Estimates from a network trained on simulations for possibly hypothetical materials.

cubic Cu12 Ir3 Ta1 Ti2 [F-43m] by ML-r²SCAN => modulus of elasticity in shear 90 GPa
Th5AsS4 [Immm] by ML-r²SCAN => modulus of elasticity in shear 40.8 GPa